Q: What does ML-hybrid DFT (HSE06) give for the (20-1) face of ordered AgTiSe0.5Te1.5 (C2) (from the bulk band edges)?
A: The CBM depth below vacuum is 4.24 eV.

Q: What does ML-DFT (r2SCAN) give for Y3Pd8Bi (R3m)?
A: The C_abs/V of a small sphere in water (700–1350 nm) is 4.89 μm²/μm³.

Q: What does ML-r²SCAN+rVV10 shifted to the HSE06 gap give for NH4ZnCl3 (Pnma)?
A: The ν_d is 46.2.

Q: What does ML-DFT (PBEsol) give for Zn3In2Si3O12 (Pnma)?
A: The net spin moment is 0.000 Bohr magnetons per atom.

Q: What does ML-DFT (r2SCAN) give for Cs3Tl2F9 (P63/mmc) (at 300 K)?
A: The phonon thermal conductivity parallel to c is 0.65 W/mK.

Task: estimate the ML-r²SCAN+U shifted to the HSE06 gap result for Fe5Si3O12 (Fdd2).
Answer: n_c(589 nm) 2.01

Task: estimate the ML-r²SCAN+U shifted to the HSE06 gap result for SrFeSi2O6 (Ama2).
Answer: estimated absorption onset energy minus bandgap 1.148 eV

Task: estimate the ML-DFT (r2SCAN) result for C10Li6O2N2F6 (P-1).
Answer: r2SCAN-calculated gap in the absence of spin-orbit effects 2.72 eV

Task: estimate the ML-r²SCAN+rVV10 result for a Rh(001) coating on Mo-terminated MoC(0001) (remark: this method failed a lab check).
Answer: contact angle θ 25 degrees

Task: estimate the ML-DFT (r2SCAN) result for CsNaHoTaO5 (C2) (at 300 K).
Answer: κ_lat (grain size 100 nm) 1.78 W/mK

Q: What does ML-DFT (r2SCAN) give for Sr2CaZn2Co2Si3 (P-3m1)?
A: The elastic stiffness constant C33 is 77 GPa.

Q: What does ML-DFT (r2SCAN) give for SrNb2O6 (P-31m)?
A: The frequency of the highest polar LO mode is 742 cm^-1.

Q: What does ML-DFT (r2SCAN) give for Ti2RhPdCu2Al2 (P-4m2)?
A: The bulk modulus under hydrostatic loading is 169 GPa.

Task: estimate the ML-r²SCAN shifted to the HSE06 gap result for Si(SO4)2 (R3).
Answer: zero-frequency electronic refractive index 1.590

Q: What does ML-r²SCAN+rVV10 with HSE06 band edges give for Te on the As site (TeAs) in Ca2ZnAs2 (Cmc21) (remark: further charges may be stable)?
A: The (1+/0) CTL below the CBM is 0.00 eV.

Q: What does ML-r²SCAN+rVV10 give for Fe5Bi3O (I4/mcm)?
A: The Poisson's ratio is 0.336.